formula, method, remark, conduction band offset Ec(In0.5625Al0.0625Ga0.375As) − Ec(Al0.9375Ga0.0625As) [eV]
Al0.9375Ga0.0625As/In0.5625Al0.0625Ga0.375As heterojunction (substrate: GaAs(110)), ML-HSE06 + SOC, this method failed a lab check, -0.44